At the ML-r²SCAN level, the (110) face of manganese rhodium selenide MnRh<sub>2</sub>Se<sub>4</sub> [Fd-3m, no. 227] shows a specific surface energy of 0.96 J/m². According to ML-r²SCAN, the (11-20) surface of Th3O [R-3c] has a specific surface energy of 1.17 J/m². At the ML-r²SCAN level, the (11-1) surface of AgIn3Te5 [P1] shows a specific surface energy of 0.33 J/m². According to ML-r²SCAN, the (121) surface of SrSe2 [Imma] has a specific surface energy of 0.37 J/m². According to ML-r²SCAN, the (111) face of TiFe<sub>4</sub>SiB<sub>2</sub> [I4/mcm, no. 140] has a specific surface energy of 2.62 J/m². At the ML-r²SCAN level, the (110) face of actinium magnesium tin oxide Ac<sub>2</sub>MgSnO<sub>6</sub> [Cmc2<sub>1</sub>, no. 36] shows a specific surface energy of 1.00 J/m². According to ML-r²SCAN, the (110) face of Li<sub>4</sub>Zn<sub>5</sub>Ga<sub>2</sub>SiAs<sub>8</sub> [P-42m, no. 111] has a specific surface energy of 0.56 J/m². According to ML-r²SCAN, the (001) face of Ge<sub>13</sub>Co<sub>5</sub> [Pm, no. 6] has a specific surface energy of 1.16 J/m².